Surrogate-model predictions

Within ML-r2SCAN+rVV10, Ca(001) on Sn-ended Zr2SnC(0001) (211 MAX structure) (remark: this method has passed no lab check, and failed one on pairs that react) is found to have an ideal work of separation of 2.3 J/m².
Within ML-r2SCAN+rVV10, Al(111)/litharge-type PbO(001) (remark: this method failed a lab check: a work of adhesion's change between two substrates) is found to have an ideal work of separation of 0.45 J/m².